Estimates, from a fitted model

# ML-estimated C12 [GPa]; ML-estimated formation enthalpy [eV/atom]
ZnIF is 18.4, -1.64
scandium iodide is 7.9, -1.40
Mo3Sb5.95Te1.05 is 74, -0.16
FeMnNi is 127, -0.10
Ti0.56V0.44 is 104, -0.01
NdFeCo is 56, -0.09
Ta$_{0.25}$Mo$_{0.75}$ is 158, -0.14
Rb2TiF6 is 17.9, -3.44